Crystal & Symmetry & System & Theory & Ionization potential [eV] \\
\hline
Cd2O(O2) & P21/c & (011) surface, from the bulk band edges & ML-r2SCAN+U & 5.56 \\